## single-layer SnSe2 supported on Co(10-10)
ML-r2SCAN+rVV10 results
work of adhesion W_adh for rigid separation: 4.91 J m⁻²

## single-layer PtS2 supported on Sn(101)
ML-r2SCAN+rVV10 results
work of adhesion W_adh for rigid separation: 0.48 J m⁻²

## single-layer Bi2Se3 supported on Sc(0001)
ML-r2SCAN+rVV10 results
work of adhesion W_adh for rigid separation: 5.70 J m⁻²

## monolayer MoSi2N4 on Sn(100)
ML-r2SCAN+rVV10 results
work of adhesion W_adh for rigid separation: 0.32 J m⁻²

## single-layer GaS supported on Ta(100)
ML-r2SCAN+rVV10 results
work of adhesion W_adh for rigid separation: 6.08 J m⁻²

## single-layer Bi2Se3 supported on ZrTe2
ML-r2SCAN+rVV10 results
work of adhesion W_adh for rigid separation: 0.25 J m⁻²

## single-layer MoSSe (S side down) supported on Tl(0001)
ML-r2SCAN+rVV10 results
work of adhesion W_adh for rigid separation: 0.53 J m⁻²

## single-layer GaSe supported on ZrSiSe
ML-r2SCAN+rVV10 results
work of adhesion W_adh for rigid separation: 0.26 J m⁻²